ML-r2SCAN+rVV10 with HSE06 band edges gives interstitial hydrogen in Mg₄Se₃S in #31 (in the growth that favours it most) (remark: further charges may be stable) a formation energy with Fermi level in mid gap of 1.93 eV.